Estimates for ideal, clean interfaces

{"formula": "monoclinic strontium pyroborate (101) on rhombohedral boron subphosphide (10-11)", "xc": "ML-predicted r2SCAN+rVV10", "work of separation [J/m²]": 0.43}
{"formula": "Fm-3m Pt(110) on Fm-3m Ir(110)", "xc": "ML-predicted r2SCAN+rVV10", "work of separation [J/m²]": 5.95}
{"formula": "orthorhombic BaSiN2(010) on cubic copper tantalum selenide (110)", "xc": "ML-predicted r2SCAN+rVV10", "work of separation [J/m²]": 0.97}
{"formula": "cubic tetrairon nitride (100) on orthorhombic indium phosphate (011)", "xc": "ML-predicted r2SCAN+rVV10", "remark": "this method failed a lab check: work of separation", "work of separation [J/m²]": 2.27}
{"formula": "hexagonal yttrium disilicide (10-11) on rhombohedral NaInSe2(01-12)", "xc": "ML-predicted r2SCAN+rVV10", "remark": "this method failed a lab check: work of separation", "work of separation [J/m²]": 0.63}
{"formula": "Fm-3m LiI(100) on P213 FeSi(100)", "xc": "ML-predicted r2SCAN+rVV10", "work of separation [J/m²]": 0.93}
{"formula": "cubic barium sulfide (100) on tetragonal zinc antimonate (100)", "xc": "ML-predicted r2SCAN+rVV10", "work of separation [J/m²]": 0.97}
{"formula": "cubic gold(100) on hexagonal tungsten diselenide (0001)", "xc": "ML-predicted r2SCAN+rVV10", "remark": "this method failed a lab check: work of separation", "work of separation [J/m²]": 0.79}